| compound | space group | case | theory | surface energy σ [J/m2] |
|---|---|---|---|---|
| Ru2Tc | P-3m1, No. 164 | (10-11) slab | ML-r²SCAN+rVV10 | 3.43 |
| K2O12Se4Sr3 | C2/c, No. 15 | (100) slab | ML-DFT (r2SCAN) | 0.30 |